Estimates, from a fitted model

ML-estimated Debye temperature [K]
NbRh₂B₂, 400
Nb₀.₃Mo₀.₇B₂, 743
LiCa3Ta4O12, 469
CePtP, 250
Ga₂N₀.₁O₂.₉, 559
orthorhombic SrSb₂ (space group Cmcm), 203
Li₃YbV₂O₈, 476
LaFe₄Si, 339
tetragonal LaCuGe₃ (space group I4mm), 300
cubic FeLaNi₂ (space group Fm3̄m), 216
Zr₅Ge₄, 379
Au₀.₁₂Pd₀.₈₈Te₂, 207
NbAl₀.₉₅Ge₀.₀₅Ni₂, 284
cubic Au₅Mg₈ (space group I4̄3m), 236
InOs₄Sb₁₂, 261
SmTmS₃, 279
B0.05Pt0.95 (space group Fm-3m), 224
CdAg₂SnS₄, 204
LuPt₂Pb, 194
Sr2CuTe0.48W0.52O6, 392
Tm₃PbO, 235
LaCu₀.₄S₀.₀₃Te₁.₉₇, 213
Fe₀.₀₃Pb₀.₉₇Se, 164
Gd5Ir9, 247
K5V3Cu3Cl2O20, 292
cubic YbLuTe (space group F4̄3m), 173
V₂As, 433
NaGaSb₄, 188
LaCu₀.₃₈Ag₀.₀₂Te₂, 214
Al₄S₅Bi₅, 171
PrLaSn, 202
BLi2Ni3, 392